Learned estimates of DFT results for materials that may not exist:

With ML-r²SCAN, we obtain for YInV₂O₈ (yttrium indium vanadium oxide) (No. 119) a hole effective mass m_h* of 3.7 m0.

With ML-r²SCAN, we obtain for Ti₂VAsSeO₁₂ (No. 9) a hole effective mass m_h* of 4.3 m0.

With ML-r2SCAN+rVV10, we obtain for WMo₃Te₂Se₆ (No. 187) a hole effective mass m_h* of 1.06 m0.

With ML-r2SCAN+rVV10, we obtain for FrAlS₂ (francium aluminum sulfide) (No. 15) a hole effective mass m_h* of 2.48 m0.

Calculations on ordered CsTe₀.₅Se₁.₅ (No. 14) with ML-r2SCAN+rVV10 yield a hole effective mass m_h* of 5.7 m0.

Calculations on K6U2Mo4O21 (P-1) with ML-r²SCAN yield a hole effective mass m_h* of 19.2 m0.

With ML-r2SCAN, without spin-orbit coupling, averaged at 300 K, over all directions, we obtain for lanthanum stannate pyrochlore a mean hole effective mass m_h* of 2.15 m0.

With ML-r2SCAN+rVV10, we obtain for Ce₂ScSbTe₆ (No. 63) a hole effective mass m_h* of 2.80 m0.

Calculations on CaAl2P2 (R-3m) with ML-HSE06 with spin-orbit coupling where it matters, averaged at 300 K, over all directions yield a HSE06 mean hole effective mass m_h* of 0.245 m0.

Calculations on AgAs₂O₆ (No. 63) with ML-r²SCAN yield a hole effective mass m_h* of 1.58 m0.

With ML-r2SCAN+rVV10, we obtain for Cs₁₀Na₆Li₄U₅Se₂₀ (No. 2) a hole effective mass m_h* of 12.8 m0.

Calculations on CrZr31O15N33 (P1) with ML-r²SCAN yield a hole effective mass m_h* of 13.7 m0.